Approximate values from a learned model for real and hypothetical materials (not first-principles results).

## V3AgO8 (Ibam, #72)
ML-DFT-r2SCAN results
CBM effective mass: 2.9 m0

## CaLaMgTaO6 (P-1, #2)
ML-DFT-r2SCAN results
CBM effective mass: 2.52 m0

## Rb2CaSn2Te5 (C2, #5)
ML-r²SCAN+rVV10 results
CBM effective mass: 0.52 m0

## In2RuO5 (P1, #1)
ML-r²SCAN, without spin-orbit coupling, over all directions results
CBM effective mass: 2.8 m0

## FrFe2ICl2 (P2_1/m, #11)
ML-r²SCAN+rVV10 results
CBM effective mass: 9.9 m0

## BaNi(SeO4)2 (P-1, #2)
ML-r²SCAN+U results
CBM effective mass: 0.59 m0

## Lu2ScAg3Te6 (P-421m)
ML-r²SCAN+rVV10 results
CBM effective mass: 0.84 m0

## NbSbO4 (Pnna, #52)
ML-DFT-r2SCAN results
CBM effective mass: 1.97 m0